Machine-learning estimates, not calculations

At the surrogate HSE06 level, Sr replacing an In atom beside Li in place of one Ga atom in crystalline InGaZnO4, with Ga and Zn ordered in rows (remark: shallow levels aren't counted) shows a transition level above valence band (0/-1) of 0.94 eV.

At the ML-HSE06 level, Fe on Hf's site next to Re on Hf's site in monoclinic HfO2 (remark: shallow levels aren't counted) shows a +2/+1 ionization level above the VBM of 2.07 eV.

At the estimated HSE06 level, Ba on In's site next to P on O's site in bixbyite In2O3 (space group Ia-3) shows an energy gain upon Ba_In(-1) + P_O(+3) → Ba_In–P_O(+2) of 1.91 eV.

At the ML-predicted HSE06 level, one Lu atom in place of a host La atom adjacent to substitutional W on the La site in rhombohedral LaAlO3 (remark: shallow levels aren't counted) shows a E(-1/-2) − E_VBM of 4.98 eV.

According to ML-estimated HSE06, the first-neighbour pair formed by P substituting for Si and Ni substituting for C in 3C-SiC (space group F-43m) (remark: shallow levels aren't counted) has a transition level below conduction band (0/-1) of 0.59 eV.

According to ML-HSE06, C_O–V_O pair, q = +2 in quartz-type GeO2 has a diffusion barrier of 2.87 eV.

According to estimated r2SCAN, P-site C with an adjacent P vacancy in the +2 charge state in GaP (space group F-43m) (zinc-blende) has a rate-limiting migration barrier of 2.43 eV.

According to ML-estimated hybrid DFT (HSE06), vanadium at an interstitial site adjacent to a Zn dopant on an Al site in wurtzite AlN (space group P6₃mc, No. 186) has a binding energy (positive = bound) for (Zn_Al-vanadiumᵢ)⁺¹ from Zn_Al⁻¹ + vanadiumᵢ⁺² of 1.57 eV.

According to ML-predicted HSE06, a nearest-neighbor pair of substitutional zirconium on the zinc sublattice and substitutional silver on the zinc sublattice in zinc-blende ZnS (space group F-43m) has a neutral-state association energy of 2.27 eV.

At the ML-HSE06 level, Li at an interstitial site and Ti at a site normally held by Si side by side in beta-Si3N4 (space group P63/m) (remark: shallow levels aren't counted) shows a -1/-2 level below the conduction band minimum of 0.34 eV.

According to ML-predicted HSE06, Li on Ga's site next to Na on Ga's site in monoclinic Ga2O3 (remark: shallow levels aren't counted) has a depth of the -2/-3 level below the CBM of 1.8 eV.

At the ML-HSE06 level, the Cu_Al-F_i complex in θ-Al2O3 (remark: shallow levels aren't counted) shows a E(-2/-3) − E_VBM of 4.34 eV.

At the estimated HSE06 level, substitutional Sc on the Zr sublattice beside In replacing a Hf atom in HfZrO4 (space group Pc) (an ordered alloy) shows a reaction energy gain for In_Hf(0) + Sc_Zr(0) → In_Hf–Sc_Zr(0) of 0.81 eV.

At the surrogate HSE06 level, one Ba atom in place of a host Ge atom next to the Si-on-Ge substitution in germanium shows a binding energy when E_F lies at the conduction band's bottom of 0.09 eV.

According to estimated HSE06, zirconium on the lanthanum site beside niobium replacing a lanthanum atom in hexagonal La2O3 (space group P-3m1) has an energy gain upon Nb_La(0) + Zr_La(+1) → Nb_La–Zr_La(+1) of 0.3 eV.

According to ML-predicted HSE06, interstitial O beside a Li atom occupying a Ga site in wurtzite GaN (remark: shallow levels aren't counted) has a thermodynamic charge transition level (+1/0) from the valence band of 0.5 eV.